amorphous Sc63Nb19As18 oxide was studied in ML-r2SCAN+rVV10 (remark: a learned potential made the glass), where its formation energy per atom equals -3.17 eV/atom.

Within ML-r2SCAN+rVV10, amorphous Al35.3Zr3.9O60.8 (remark: a learned potential made the glass) is found to have a formation energy per atom of -3.28 eV/atom.

amorphous W93Ge7 oxide was studied in ML-r2SCAN+rVV10 (remark: a learned potential made the glass), where its formation energy per atom equals -2.18 eV/atom.

amorphous Si27.6Mg6.7P1.1O64.6 was studied in ML-r2SCAN+rVV10 (remark: a learned potential made the glass), where its formation energy per atom equals -2.94 eV/atom.

amorphous Ga32.1In5.5Si2O60.4 was studied in ML-r2SCAN+rVV10 (remark: a learned potential made the glass), where its formation energy per atom equals -2.03 eV/atom.

amorphous IGTO (In:Ga:Sn = 65:20:15) was studied in ML-r2SCAN+rVV10 (remark: a learned potential made the glass), where its formation energy per atom equals -1.82 eV/atom.

amorphous Si20.1B11.3Ti3.9O64.8 was studied in ML-r2SCAN+rVV10 (remark: a learned potential made the glass), where its formation energy per atom equals -2.88 eV/atom.

amorphous Sb2Te45Se53 was studied in ML-r2SCAN+rVV10 (remark: a learned potential made the glass), where its formation energy per atom equals 0.09 eV/atom.

Within ML-r2SCAN+rVV10, amorphous C:H (34 at.% H, ρ = 2.298 g/cm³) (remark: a learned potential made the glass) is found to have a formation energy per atom of 0.28 eV/atom.

Within ML-DFT (r2SCAN), iron-tungsten-titanium-boron glass (36 at.% Fe, 27 at.% W, 8 at.% Ti and 29 at.% B) (remark: a learned potential made the glass) is found to have a formation energy per atom of 0.01 eV/atom.

Within ML-r2SCAN+rVV10, amorphous Hf19.3Zr8.3Al6.9O65.5 (remark: a learned potential made the glass) is found to have a formation energy per atom of -3.63 eV/atom.

Within ML-r2SCAN+rVV10, amorphous Hf30.2Y3.7O66 (remark: a learned potential made the glass) is found to have a formation energy per atom of -3.75 eV/atom.

amorphous In48W31Si21 oxide was studied in ML-r2SCAN+rVV10 (remark: a learned potential made the glass), where its formation energy per atom equals -2.21 eV/atom.

amorphous Hf27.8Al10.3O43.3N18.6 was studied in ML-r2SCAN+rVV10 (remark: a learned potential made the glass), where its formation energy per atom equals -2.97 eV/atom.

amorphous Sc37.3Nb2O60.8 was studied in ML-r2SCAN+rVV10 (remark: a learned potential made the glass), where its formation energy per atom equals -3.74 eV/atom.

amorphous germanium-arsenic-tellurium (18 at.% Ge, 29 at.% As and 53 at.% Te) was studied in ML-r2SCAN+rVV10 (remark: a learned potential made the glass), where its formation energy per atom equals 0.09 eV/atom.